Nb5V2 in I4/mmm was studied in ML-r²SCAN, where its G-modulus equals 34.1 GPa.